Approximate values from a learned model (not simulated directly):

With ML-r²SCAN, we obtain for the (1 0 -1) IrY₂ surface (space group #12) a workfunction of 2.93 eV.

With ML-r²SCAN+rVV10 with HSE06 band edges, we obtain for a cubic Laves phase YRh₂(110)/rhombohedral NaYS₂(0001) Schottky contact (remark: this method failed a lab check) an n-SBH of 0.37 eV.

With ML-r²SCAN, we obtain for the amorphous HfO₂/NbPt interface, with 2 O/nm² at the interface (remark: a learned potential made the glass; this method failed a lab check) an effective work function (EWF) of 4.21 eV.

Calculations on Hf2GaAg4BiSb2S12 (space group P-1) with ML-r²SCAN and PBEsol+U yield an optical dielectric constant of 10.0.

With ML-r²SCAN, we obtain for Nb₄SnSr₆O₁₈ (space group #166) a r2SCAN-calculated ε_inf of 4.45.

With ML-r²SCAN+rVV10, we obtain for C₁₁H₁₄F₂N₂Sn (space group #2) an effective mass of electrons of 5.1 m_0.

With an ML model of the study of adsorption in HSE06 (starting from r²SCAN's structures), we obtain for the (1 0 1) N₂S₃O surface (space group #9) an energy of adsorption of H₂O from the Heyd–Scuseria–Ernzerhof (HSE06) functional of -0.58 eV.

With ML-r²SCAN, we obtain for amorphous Fe52Y30B18 (remark: a learned potential made the glass) a volumetric mass density of 5.74 g/cm^3.